Estimates for ideal, clean interfaces

According to surrogate r2SCAN+rVV10, the Pnnm NiSb₂(010)/R3̄m Ti₅Al₂C₃(0001) interface has a work of separation of 2.96 J/m².
At the surrogate r2SCAN+rVV10 level, the P4/nmm ZrS(001)/I4/mmm TiGa₃(001) interface shows a work of separation of 2.31 J/m².
According to surrogate r2SCAN+rVV10, the Pm3̄m ScPt₃(100)/Fm3̄m NiSi₂(110) interface has a work of separation of 3.83 J/m².
According to surrogate r2SCAN+rVV10, the Pm3̄m LaMg(100)/P4/mbm V₃B₂(110) interface has a work of separation of 3.09 J/m².
According to surrogate r2SCAN+rVV10, the Fm3̄m HfN(100)/P6₃/mmc Re(101̄1) interface has a work of separation of 3.52 J/m².
At the surrogate r2SCAN+rVV10 level, the Pm3̄m SrHg(111)/C2/m NbTe₂(201̄) interface shows a work of separation of 1.21 J/m².
According to surrogate r2SCAN+rVV10, the P3̄m1 Er₂O₂Se(011̄1)/Fd3̄m MgSc₂S₄(100) interface has a work of separation of 0.71 J/m².
At the surrogate r2SCAN+rVV10 level, the Cmcm CaPtO₃(011)/Cmcm InBr(010) interface shows a work of separation of 1.34 J/m².
According to surrogate r2SCAN+rVV10, the I4/mcm Ta₂Ni(211)/Pnma Cr₃C₂(001) interface has a work of separation of 5.51 J/m².
According to surrogate r2SCAN+rVV10, the Pm3̄m ScRh₃(110)/Pm3̄m SrTiO₃(110) interface (remark: this method failed a lab check: work of separation) has a work of separation of 1.79 J/m².
According to surrogate r2SCAN+rVV10, C2/m Al2O3(100) on I41/amd BaCu2O2(101) has a work of separation of 0.49 J/m².
At the surrogate r2SCAN+rVV10 level, the F4̄3m SiC(110)/P2/c InNbO₄(110) interface shows a work of separation of 2.27 J/m².
According to surrogate r2SCAN+rVV10, CuAu(101) on LaScO3(001) (orthorhombic perovskite structure) (remark: this method failed a lab check: a work of adhesion's change between two substrates) has a work of separation of 1.06 J/m².
At the surrogate r2SCAN+rVV10 level, the diamond-type C(111)/Cu(001) interface (remark: this method failed its lab check) shows a work of separation of 1.56 J/m².
According to surrogate r2SCAN+rVV10, the LaPO₄(001)/Pd(111) interface (remark: this method failed a lab check: a work of adhesion's change between two substrates) has a work of separation of 0.9 J/m².
At the surrogate r2SCAN+rVV10 level, the I4₁/amd Mo₂N(100)/P4/mbm Mo₃B₂(110) interface shows a work of separation of 4.61 J/m².
At the surrogate r2SCAN+rVV10 level, P-421c Pd4S(100) on Cm AlGa3N4(010) [wurtzite (11-20)] (remark: this method failed a lab check: work of separation) shows a work of separation of 2.47 J/m².
At the surrogate r2SCAN+rVV10 level, the Im3̄m V(111)/Fm3̄m LiI(111) interface (remark: this method failed a lab check: work of separation) shows a work of separation of 1.09 J/m².
According to surrogate r2SCAN+rVV10, the I4/mcm CuAl₂(110)/Cmcm Sr₃Sn₂O₇(100) interface (remark: this method failed a lab check: work of separation) has a work of separation of 1.52 J/m².
At the surrogate r2SCAN+rVV10 level, the Pm3̄m RuAl(100)/P4/nmm ZrS(001) interface shows a work of separation of 3.21 J/m².
At the surrogate r2SCAN+rVV10 level, Fm-3m LuS(100) on R-3m RbLaS2(10-11) (remark: this method failed a lab check: work of separation) shows a work of separation of 0.44 J/m².
According to surrogate r2SCAN+rVV10, the Pm3̄m NdHg(110)/Pmmn Cu₃Al(001) interface has a work of separation of 2.31 J/m².
At the surrogate r2SCAN+rVV10 level, TiAl(101) on CeO2(111) (fluorite structure) (remark: this method failed a lab check: a work of adhesion's change between two substrates) shows a work of separation of 2.75 J/m².
According to surrogate r2SCAN+rVV10, the Ccce AuSn₄(010)/P4/mmm MnPt(001) interface has a work of separation of 2.75 J/m².
At the surrogate r2SCAN+rVV10 level, the P6₃/mmc Dy(101̄1)/P6₃/mmc WS₂(0001) interface (remark: this method failed a lab check: work of separation) shows a work of separation of 1.46 J/m².
According to surrogate r2SCAN+rVV10, the P6/mmm BaAg₅(101̄0)/Pmmn Ag₃Sn(001) interface has a work of separation of 1.63 J/m².
According to surrogate r2SCAN+rVV10, the Cmcm SrSn(111)/I4₁/a BaAu₂O₄(112) interface (remark: this method failed a lab check: work of separation) has a work of separation of 3.37 J/m².
According to surrogate r2SCAN+rVV10, the Pm3̄m Ti₃AlN(100)/P4₃2₁2 Cu₂S(101) interface (remark: this method failed a lab check: work of separation) has a work of separation of 1.99 J/m².
At the surrogate r2SCAN+rVV10 level, the Pnma PdGe(101)/P3₁21 BeF₂(101̄1) interface (remark: this method failed a lab check: work of separation) shows a work of separation of 0.48 J/m².
According to surrogate r2SCAN+rVV10, the Cmcm ScGe(001)/Fm3̄m MgO(100) interface (remark: this method failed a lab check: work of separation) has a work of separation of 0.63 J/m².
According to surrogate r2SCAN+rVV10, the Pm3̄m ScRh₃(100)/Fm3̄m Co₂MnGe(100) interface has a work of separation of 5.64 J/m².
According to surrogate r2SCAN+rVV10, the I4̄ Zr₃Te(110)/P6₃/mmc Ru(101̄0) interface has a work of separation of 5.21 J/m².